a-Si0.58La0.42OxNy (N/(N+O) = 0.22)
functional: ML-HSE06
remark: a learned potential made the glass
predicted band gap (tail states included): 4.51 eV

a-Te56Se24Si10Ga10
functional: ML-r²SCAN+D3
remark: a learned potential made the glass
predicted band gap excluding tail states: 1.09 eV

amorphous Si57Ta29Al14 oxynitride with 9% N
functional: ML-r²SCAN
remark: a learned potential made the glass
predicted band gap (tail states included): 3.12 eV

amorphous La50Al40Sb10 oxide
functional: ML-r²SCAN
remark: a learned potential made the glass
predicted band gap (tail states included): 3.84 eV

a-Si0.64Al0.3Ti0.06OxNy (N/(N+O) = 0.21)
functional: ML-HSE06
remark: a learned potential made the glass
predicted band gap (tail states included): 3.61 eV

a-Si0.83La0.17OxNy (N/(N+O) = 0.05)
functional: ML-r²SCAN
remark: a learned potential made the glass
predicted band gap (tail states included): 3.95 eV

amorphous Ta83As13Ti4 oxide
functional: ML-HSE06
remark: a learned potential made the glass
predicted band gap (tail states included): 4.47 eV

a-Te78Se13Si9
functional: ML-HSE06
remark: a learned potential made the glass
predicted band gap excluding tail states: 1.33 eV

amorphous Ge34Ga15S18Te33
functional: ML-HSE06
remark: a learned potential made the glass
predicted band gap excluding tail states: 1.60 eV

amorphous Al63Sb37 oxynitride with 20% N
functional: ML-r²SCAN
remark: a learned potential made the glass
predicted band gap (tail states included): 2.49 eV

a-Se53Ge20Sb14Si13
functional: ML-r²SCAN+D3
remark: a learned potential made the glass
predicted band gap excluding tail states: 1.57 eV

a-Te82Ge11Se7
functional: ML-HSE06
remark: a learned potential made the glass
predicted band gap excluding tail states: 1.25 eV

a-La2O3-SiO2-TiO2 (41.8 mol% SiO2 and 9 mol% TiO2, balance La2O3)
functional: ML-HSE06
remark: a learned potential made the glass
predicted band gap (tail states included): 5.16 eV

a-Sb38Se31Ge21Te10
functional: ML-HSE06
remark: a learned potential made the glass
predicted band gap excluding tail states: 1.39 eV

a-Sn0.4Se0.6
functional: ML-HSE06
remark: a learned potential made the glass
predicted band gap excluding tail states: 1.68 eV

amorphous Al24Ra5Te45Se26
functional: ML-r²SCAN+D3
remark: a learned potential made the glass
predicted band gap excluding tail states: 1.41 eV

a-Ge38Se38Ga14S10
functional: ML-HSE06
remark: a learned potential made the glass
predicted band gap excluding tail states: 1.91 eV

a-Si0.63Sc0.37OxNy (N/(N+O) = 0.11)
functional: ML-HSE06
remark: a learned potential made the glass
predicted band gap (tail states included): 4.73 eV

a-S64Si36
functional: ML-r²SCAN+D3
remark: a learned potential made the glass
predicted band gap excluding tail states: 3.03 eV

a-Ge44Te43Se13
functional: ML-HSE06
remark: a learned potential made the glass
predicted band gap excluding tail states: 1.32 eV

a-Si0.85La0.13Al0.02OxNy (N/(N+O) = 0.19)
functional: ML-HSE06
remark: a learned potential made the glass
predicted band gap (tail states included): 4.72 eV

a-Se53S28As19
functional: ML-r²SCAN+D3
remark: a learned potential made the glass
predicted band gap excluding tail states: 1.77 eV

a-SiO2-TiO2-Sc2O3 (28.4 mol% TiO2 and 5.3 mol% Sc2O3, balance SiO2)
functional: ML-r²SCAN
remark: a learned potential made the glass
predicted band gap (tail states included): 3.33 eV

a-Si0.77Y0.23OxNy (N/(N+O) = 0.1)
functional: ML-HSE06
remark: a learned potential made the glass
predicted band gap (tail states included): 5.06 eV

amorphous Al78Sr22 oxide
functional: ML-HSE06
remark: a learned potential made the glass
predicted band gap (tail states included): 5.02 eV

a-Se79Ga21
functional: ML-r²SCAN+D3
remark: a learned potential made the glass
predicted band gap excluding tail states: 1.30 eV

amorphous As29Ga12S45Se14
functional: ML-r²SCAN+D3
remark: a learned potential made the glass
predicted band gap excluding tail states: 1.75 eV

a-Te0.93Al0.07OxNy (N/(N+O) = 0.08)
functional: ML-HSE06
remark: a learned potential made the glass
predicted band gap (tail states included): 3.16 eV

amorphous Si55Al39Y6 oxynitride with 20% N
functional: ML-r²SCAN
remark: a learned potential made the glass
predicted band gap (tail states included): 3.71 eV

a-SiO2-Al2O3-SrO-Y2O3 (22.6 mol% Al2O3, 6.3 mol% SrO and 3.1 mol% Y2O3, balance SiO2)
functional: ML-r²SCAN
remark: a learned potential made the glass
predicted band gap (tail states included): 4.57 eV

a-Te36Ge30Se19Sb15
functional: ML-HSE06
remark: a learned potential made the glass
predicted band gap excluding tail states: 1.39 eV

a-Te77S13Ga5Ge5
functional: ML-r²SCAN+D3
remark: a learned potential made the glass
predicted band gap excluding tail states: 0.94 eV